Estimates, from a fitted model

For each compound: ML-estimated energy gap [eV]; ML-estimated bulk modulus B [GPa]; ML-estimated shear modulus [GPa]; ML-estimated static dielectric constant
LaHO2: 5.3, 78, 34, 18
As<sub>2</sub>K<sub>2</sub>MgTe<sub>6</sub>: 1.0, 18.4, 9, 14
BiIn<sub>2</sub>Mg<sub>2</sub>Na<sub>5</sub>S<sub>9</sub>: 2.3, 44.3, 22, 21
Bi<sub>1.98</sub>Ni<sub>0.02</sub>S<sub>3</sub>: 1.2, 36.8, 20, 78
Tl<sub>0.05</sub>Cs<sub>3.95</sub>PbI<sub>6</sub>: 3.3, 9.2, 5.1, 7.3
C0.75B0.25: 1.6, 129, 90, 7.1
Hg<sub>0.03</sub>Zn<sub>0.97</sub>P<sub>2</sub>: 2.0, 64, 40, 10
In<sub>3</sub>SbTe<sub>3</sub>: 0.64, 29.3, 14, 17
Ca<sub>2</sub>GeTe<sub>4</sub>: 0.9, 29.3, 13, 14
InAs2PAl2: 2.1, 74, 39, 11
Rb<sub>3</sub>Bi<sub>0.05</sub>Ge<sub>0.95</sub>Se<sub>3</sub>: 2.1, 16.6, 9, 8
rhombohedral O<sub>12</sub>P<sub>3</sub>RbSn<sub>4</sub> (space group R3c): 3.6, 19.9, 16, 10
SrSe<sub>0.5</sub>S<sub>0.5</sub>: 3.9, 50, 32, 9
Bi<sub>0.77</sub>Dy<sub>0.23</sub>VO<sub>4</sub>: 2.6, 85, 37, 30
Al<sub>2</sub>NiS<sub>4</sub>: 1.5, 52, 30, 10
CeNb4Se8: 0.15, 84, 45, 22
Cd<sub>0.2</sub>Ga<sub>0.6</sub>As<sub>0.8</sub>Te<sub>0.4</sub>: 1.1, 51, 28, 14
CoNd4S9Sb: 1.4, 62, 29, 18
CoPSe: 0.43, 148, 110, 22
CsTe3TlZr: 0.76, 18.6, 12, 27
In<sub>3</sub>NdSe<sub>6</sub>: 1.0, 50, 22, 22
ClHgI: 3.1, 13.3, 6.2, 12
Cd<sub>0.97</sub>Ga<sub>0.03</sub>O: 2.6, 145, 46, 18
Mg<sub>2</sub>Zr<sub>0.99</sub>Ti<sub>0.01</sub>Se<sub>2</sub>O<sub>2</sub>: 2.5, 80, 39, 13